Neural-network predictions for real and hypothetical materials (not simulated directly).

1. tetragonal MgAs$_{4}$(101) with a rhombohedral antimony(0001) overlayer: ML-r²SCAN+rVV10 with HSE06 band edges (remark: this method failed a lab check) electron barrier 0.67 eV
2. I4/mmm Hf3Te2(001) on Pm-3m Na3OCl(100): ML-r²SCAN+rVV10 with HSE06 band edges (remark: this method failed a lab check) electron barrier 1.97 eV
3. Pm-3m TmTl(100) on P-4m2 AlGaAs2(100) [zincblende (110)]: ML-r²SCAN+rVV10 with HSE06 band edges (remark: this method failed a lab check; 4f levels left out) electron barrier 0.85 eV
4. silver bromide (110) (F-43m) with a cubic radium(110) overlayer: ML-r²SCAN+rVV10 with HSE06 band edges (remark: this method failed a lab check) electron barrier 0.12 eV
5. tetragonal lanthanum copper oxyselenide (102) with a cubic Ti$_{3}$InN(100) overlayer: ML-r²SCAN+rVV10 with HSE06 band edges (remark: this method failed a lab check) electron barrier 1.11 eV
6. monoclinic alumina(100) with a cubic PaAs(100) overlayer: ML-r²SCAN+rVV10 with HSE06 band edges (remark: this method failed a lab check) electron barrier 1.66 eV
7. cubic lithium bromide (110) with a hexagonal praseodymium(0001) overlayer, coincidence cell 2: ML-r²SCAN+rVV10 with HSE06 band edges (remark: this method failed a lab check; 4f levels left out) electron barrier 1.61 eV
8. monoclinic HZO(001) [ferroelectric hafnia (100)] with a tetragonal Ba$_{2}$Nb$_{5}$O$_{9}$(001) overlayer: ML-r²SCAN+rVV10 with HSE06 band edges (remark: this method failed a lab check) electron barrier 1.22 eV
9. Fd-3m YPt2(100) on Pnma BaBr2(100): ML-r²SCAN+rVV10 with HSE06 band edges (remark: this method failed a lab check) electron barrier 1.77 eV
10. cubic hafnium oxide (111) with a hexagonal holmium(10-10) overlayer: ML-r²SCAN+rVV10 with HSE06 band edges (remark: this method failed a lab check; 4f levels left out) electron barrier 0.93 eV
11. P-3m1 Ag2F(10-10) on P41212 SiO2(100): ML-r²SCAN+rVV10 with HSE06 band edges (remark: this method failed a lab check) electron barrier 3.89 eV
12. cubic calcium oxide (100) with a tetragonal TiAlN$_{2}$(001) [rock salt (100)] overlayer: ML-r²SCAN+rVV10 with HSE06 band edges (remark: this method failed a lab check) electron barrier 0.66 eV
13. tetragonal copper gallium diselenide (110) with a cubic ZrRu(110) overlayer: ML-r²SCAN+rVV10 with HSE06 band edges (remark: this method failed a lab check) electron barrier 0.15 eV
14. monoclinic InGa$_{3}$N$_{4}$(010) [wurtzite (11-20)] with an orthorhombic chrome carbide (001) overlayer: ML-r²SCAN+rVV10 with HSE06 band edges (remark: this method failed a lab check) electron barrier 0.09 eV
15. tetragonal tungsten trioxide (001) with a cubic cobalt disulfide (100) overlayer: ML-r²SCAN+rVV10 with HSE06 band edges (remark: this method failed a lab check) electron barrier -0.49 eV
16. tetragonal praseodymium oxytelluride (103) with a cubic scandium monoselenide (100) overlayer, coincidence cell 2: ML-r²SCAN+rVV10 with HSE06 band edges (remark: this method failed a lab check; 4f levels left out) electron barrier 0.50 eV
17. cubic magnesium oxide (100) with a cubic Ta$_{3}$Al$_{2}$C(100) overlayer: ML-r²SCAN+rVV10 with HSE06 band edges (remark: this method failed a lab check) electron barrier 2.38 eV
18. orthorhombic strontium hydride (100) with a tetragonal titanium aluminide (110) overlayer: ML-r²SCAN+rVV10 with HSE06 band edges (remark: this method failed a lab check) electron barrier 1.21 eV
19. cubic zinc sulfide (100) with an orthorhombic V$_{2}$B$_{3}$(010) overlayer: ML-r²SCAN+rVV10 with HSE06 band edges (remark: this method failed a lab check) electron barrier 1.50 eV
20. orthorhombic yttrium orthoferrite (001) with a cubic titanium nitride (100) overlayer: ML-r²SCAN+rVV10 with HSE06 band edges (remark: this method failed a lab check) electron barrier 0.95 eV
21. orthorhombic calcium zirconate (001) with a tetragonal pentatungsten trisilicide (110) overlayer, coincidence cell 2: ML-r²SCAN+rVV10 with HSE06 band edges (remark: this method failed a lab check) electron barrier 1.44 eV
22. cubic strontium sulfide (100) with a hexagonal tungsten carbide (10-10) overlayer, coincidence cell 2: ML-r²SCAN+rVV10 with HSE06 band edges (remark: this method failed a lab check) electron barrier 2.04 eV
23. R3m NiS(11-20) on P-3m1 SrMg2Bi2(0001): ML-r²SCAN+rVV10 with HSE06 band edges (remark: this method failed a lab check) electron barrier 1.01 eV
24. orthorhombic zinc germanium nitride (010) with a cubic vanadium dihydride (111) overlayer: ML-r²SCAN+rVV10 with HSE06 band edges (remark: this method failed a lab check) electron barrier 1.04 eV